Estimated by a model fitted to DFT

Compound & Method & Remark & Ideal work of separation [J m⁻²] \\
\hline
cubic Al(111)/orthorhombic SrNbO$_3$(010) & surrogate r²SCAN+rVV10 & - & 1.5 \\
P-4m2 HgCdTe2(001) [zincblende (100)] on Imm2 SrSi6N8(100) & surrogate r²SCAN+rVV10 & - & 0.7 \\
P6/mmm HfB2(11-20) on Pnma TaVO5(101) & surrogate r²SCAN+rVV10 & this method failed a lab check: work of separation & 1.8 \\
hexagonal ZrB$_2$(11$\bar{2}$0)/tetragonal Zr$_3$GeO$_8$(001) & surrogate r²SCAN+rVV10 & this method failed a lab check: work of separation & 2 \\
cubic ZrCoBi(100)/tetragonal BaTiO$_3$(100) & surrogate r²SCAN+rVV10 & - & 1.9 \\
Imma BaAg2(011) on P63/mmc WSe2(0001) & surrogate r²SCAN+rVV10 & this method failed a lab check: work of separation & 0.7 \\
I41/amd Sn(101) on Immm CsS(010) & surrogate r²SCAN+rVV10 & this method failed a lab check: work of separation & 0.4 \\
hexagonal Sc$_5$Ge$_3$(10$\bar{1}$0)/orthorhombic BiCuS$_2$(001) & surrogate r²SCAN+rVV10 & this method failed a lab check: work of separation & 3.1 \\
tetragonal Nb$_4$O$_5$(201)/cubic PdGa(111) & surrogate r²SCAN+rVV10 & - & 2 \\
tetragonal Na$_2$HgO$_2$(001)/cubic CdS(110) & surrogate r²SCAN+rVV10 & - & 0.4 \\
orthorhombic Ru$_5$Si$_3$(010)/cubic Al(100) & surrogate r²SCAN+rVV10 & - & 3.7 \\
cubic PrPt$_2$(110)/tetragonal TiAl$_3$(001) & surrogate r²SCAN+rVV10 & - & 3.7 \\
hexagonal WC(10$\bar{1}$0)/orthorhombic InS(100) & surrogate r²SCAN+rVV10 & this method failed a lab check: work of separation & 0.7 \\
cubic ZrIr$_3$(110)/cubic HoAs(100) & surrogate r²SCAN+rVV10 & - & 3.1 \\
orthorhombic OsP$_2$(010)/cubic BN(111)B & surrogate r²SCAN+rVV10 & - & 1.9 \\
orthorhombic TiB(001)/tetragonal Ti$_5$Te$_4$(110) & surrogate r²SCAN+rVV10 & - & 1.9 \\